A fitted model's guesses for real and hypothetical materials.

ML-r²SCAN predicts that Pt$_{9}$Cu$_{3}$Ga$_{4}$Cr (Cmmm) has an elastic stiffness constant C$_{44}$ of 83 GPa.
ML-r²SCAN predicts that LuNbO$_{4}$ (lutetium orthoniobate) (I4$_{1}$/amd) has a real part of the refractive index of 2.0.
ML-r²SCAN predicts that MgMn2Rh4Al (P4/mmm) has a ratio of absorption cross-section to particle volume for a small sphere suspended in water at wavelengths of 400 to 700 nm of 15 μm²/μm³.
ML-r²SCAN predicts that SrCaAg (Pnma) has an estimated band gap with SOC of 0.0 eV.